# Approximate values from a learned model for materials that may not exist

| formula | space group | method | ρ0λ product [×10⁻¹⁶ Ω m²] |
|---|---|---|---|
| La2Rh4AgSn3 | P-4m2 | ML-r²SCAN | 20.0 |
| Ti3Nb2Mn5 | Cmcm | ML-r²SCAN | 15.5 |
| ZnCuNi2PtRh | P4/nmm | ML-r²SCAN | 9.9 |
| Zr3KO | Cmcm | ML-r²SCAN | 27.6 |
| VNiRhGe | I-4m2 | ML-r²SCAN | 23.2 |
| AuPt2Ag2 | Pma2 | ML-r²SCAN | 11.2 |
| HgTl2Sb | P4/mmm | ML-r2SCAN+rVV10 | 12.6 |
| PdCuGe6 | C2/m | ML-r²SCAN | 18.9 |
| Hf2Co2C3 | C2/m | ML-r²SCAN | 26.0 |
| ScAu2Ag | P6_3/mmc | ML-r²SCAN | 12.8 |
| Ni2Pd5P3 | Ibam | ML-r²SCAN | 16.8 |
| ScTiMnAl | Im-3m | ML-r²SCAN | 14.6 |
| Zr2Pd6Ca | P42/mnm | ML-r²SCAN | 18.7 |
| NbMoPd | Ima2 | ML-r²SCAN | 11.1 |
| F2Ni3B2 | Cmmm | ML-r²SCAN | 20.5 |
| SrZrZnAs3 | P21/m | ML-r2SCAN+rVV10 | 30.8 |
| Si3Mg2Pd3In | Cmcm | ML-r²SCAN | 17.1 |
| SrY12Pd6 | Im-3 | ML-r²SCAN | 42.6 |
| Sc3VC3 | Pmmm | ML-r²SCAN | 31.7 |
| LaAuAl | Pnma | ML-r²SCAN | 18.9 |
| Si5B6Pd10Pt5Rh10 | F-43m | ML-r²SCAN | 18.4 |
| SrAgAl | C2/m | ML-r²SCAN | 22.2 |
| Sr3Pd14Pt3Au8 | P-3m1 | ML-r²SCAN | 19.5 |
| Ba3Ca7Mn6In3 | P4/mnc | ML-r²SCAN | 59.5 |
| Ta7B2 | Pmmm | ML-r²SCAN | 15.5 |
| Cu3MgAl | Cmcm | ML-r²SCAN | 10.0 |
| BaIr2O5 | P2_1/c | ML-r²SCAN | 74 |
| Hf6InSb | P4/mmm | ML-r²SCAN | 16.9 |
| MgHfZr2N | P4/mmm | ML-r²SCAN | 15.4 |
| Hf2Te | P6_3/mmc | ML-r²SCAN | 29.9 |
| Ti5Mn3 | P4/mmm | ML-r²SCAN | 12.0 |
| Sc8As3Te4Se | R-3m | ML-r2SCAN+rVV10 | 23.2 |